# Predictions of a model fitted to DFT for possibly hypothetical materials

[ML-HSE06 + spin-orbit coupling] In₀.₃₇₅Al₀.₂₅Ga₀.₃₇₅As₀.₅Sb₀.₅/In₀.₄₃₇₅Al₀.₃₁₂₅Ga₀.₂₅P heterojunction (substrate: InP(110)) (remark: this method failed a lab check): hole barrier from the first layer into the second layer = 0.9 eV
[ML-HSE06 + spin-orbit coupling] Ge₀.₆₈₇₅Si₀.₃₁₂₅/Si₀.₂₈₁₂₅Ge₀.₅₉₃₇₅Sn₀.₁₂₅ heterojunction (substrate: Si₀.₅Ge₀.₅(001)) (remark: this method failed a lab check): hole barrier from the first layer into the second layer = -0.3 eV